ML-r2SCAN+rVV10 gives Li16In6Si3P2S20 (Cc) a mean lattice thermal conductivity with one isotope of each element at 300 K by the Boltzmann equation in r2SCAN of 2.4 W/(m K). ML-r2SCAN, quasi-harmonic to first order gives O7 Sc2 Sn2 (C2/m) a mean linear thermal expansion at 300 K by r2SCAN of 2 10⁻⁶/K. ML-r²SCAN predicts that non-crystalline zinc germanium tungsten oxide (Ge/(Zn+Ge+W) = 0.34, W/(Zn+Ge+W) = 0.15) (remark: a learned potential made the glass) has a static dielectric constant of 11. ML-r2SCAN+U gives Fe3 O8 Rb3 (P-3m1) (remark: without LO-TO splitting) a highest zone-center phonon of 760 cm-1. ML-HSE06+SOC gives the interface of In0.9375Al0.0625As0.875Sb0.125 with aluminum antimonide, coherently strained to (001)-oriented InP (remark: this method failed a lab check) an electron barrier from the first layer into the second of 0.9 eV. ML-r2SCAN+rVV10 gives C16H14BrSO (P21) an electron effective mass of 6 m_e. ML-r²SCAN gives Ba1 P2 V2 (I4/mmm) a formation energy of -1.0 eV/atom. ML-HSE06+SOC gives AlAs0.25Sb0.75/In0.25Ga0.75As on GaAs(001) (remark: this method failed a lab check) an electron barrier from the first layer into the second of -0.2 eV. ML-r²SCAN predicts that the cadmium–titanium anti-site defect pair in Ti2CdC MAX phase (charge: 0) has an energy to exchange two nearby atoms of 3.7 eV. ML-r2SCAN+rVV10 with HSE06 band edges gives nickel(001) deposited on tantalum pentoxide (100) an electron barrier of 1.0 eV. ML-r²SCAN predicts that a crystalline AgIr/amorphous zirconia gate stack (remark: a learned potential made the glass; this method failed a lab check) has an effective work function of 4.5 eV. ML-HSE06+SOC gives the interface of Al0.5625Ga0.4375P0.6875Sb0.3125 with Zn0.8125Mg0.1875S0.25Se0.75, coherently strained to (110)-oriented GaAs (remark: this method failed a lab check) an electron barrier from the first layer into the second of -0.1 eV. ML-r²SCAN gives F8 Pb1 Sr3 (I4/mmm) a hole mass of 4 m_e. an ML model of a dielectric-dependent hybrid+SOC predicts that the interface of lead titanate with K0.5Ag0.5Nb0.75Sb0.25O3, coherently strained to (001)-oriented AgSbO3 (remark: this method failed a lab check) has a hole barrier from the first layer into the second of 1.0 eV. ML-r2SCAN+rVV10 gives Cl4 Cu1 In1 (P-42c) a shear modulus of 7 GPa. ML-r2SCAN+rVV10 with HSE06 band edges predicts that bismuth telluride monolayer supported on zinc(10-10) (remark: this method failed a lab check) has an electron barrier of -0.6 eV.